Values estimated by a neural network

According to ML-r2SCAN with HSE06 band edges, an O vacancy (VO) in BaCa2O3 [P-3m1, #164] (at the allowed chemical potentials that minimize its formation energy) (remark: further charges may be stable) has a defect formation enthalpy with the Fermi energy at midgap of -1.0 eV.
At the ML-r2SCAN+rVV10 with HSE06 band edges level, Mo(110) on BaO-ended BaTiO3(001) (cubic perovskite structure) shows an electron barrier height of 0.6 eV.
At the ML-r2SCAN+rVV10 level, Cr(110) on LaScO3(001) (orthorhombic perovskite structure) (remark: this method failed a lab check) shows a W_sep of 2.1 J/m².
According to ML-r2SCAN with HSE06 band edges, a Sc vacancy (VSc) in GdO3Sc [Ibca, #73] (at the allowed chemical potentials that minimize its formation energy) (remark: further charges may be stable) has a defect formation enthalpy with the Fermi energy at midgap of 1.7 eV.